# Machine-learning estimates for materials that may not exist

We ran an ML model of a dielectric-dependent hybrid + spin-orbit coupling on PbTiO<sub>3</sub>/Ca<sub>0.5</sub>Pb<sub>0.5</sub>Sn<sub>0.5</sub>Ti<sub>0.5</sub>O<sub>3</sub>, coherently strained to (001)-oriented SrTiO<sub>3</sub> (remark: this method failed a lab check) and found that its electron barrier from the first layer into the second is 1.0 eV. We ran ML-r2SCAN+rVV10 on non-crystalline Si<sub>0.97</sub>B<sub>0.03</sub>O<sub>1.985</sub> (remark: a learned potential made the glass) and found that its density is 2.2 g/cm³. We ran ML-r2SCAN on non-crystalline In<sub>0.69</sub>W<sub>0.23</sub>Ga<sub>0.08</sub>O<sub>1.845</sub> (remark: a learned potential made the glass) and found that its static dielectric constant is 16. When the (110) ZnMn<sub>3</sub>Te<sub>4</sub> surface in P-43m is calculated with ML-r2SCAN+rVV10, the ionization potential is 5.6 eV. We ran ML-r2SCAN on the (31-1) Li<sub>3</sub>ZnAg<sub>6</sub> surface in P2<sub>1</sub>/m and found that its surface energy is 0.8 J/m². We ran ML-r2SCAN with HSE06 band edges on a Ti<sub>5</sub>Si<sub>3</sub>/GaN(0001) Schottky junction (remark: this method failed a lab check) and found that its electron barrier is 0.2 eV. When GaAs/In<sub>0.125</sub>Ga<sub>0.875</sub>As<sub>0.6875</sub>P<sub>0.3125</sub>, coherently strained to (110)-oriented GaAs is calculated with ML-HSE06 + spin-orbit coupling (remark: this method failed a lab check), the electron barrier from the first layer into the second is 0.0 eV. We ran ML-r2SCAN on the (100) TaWB<sub>2</sub> surface in Amm2 and found that its work function is 4.3 eV.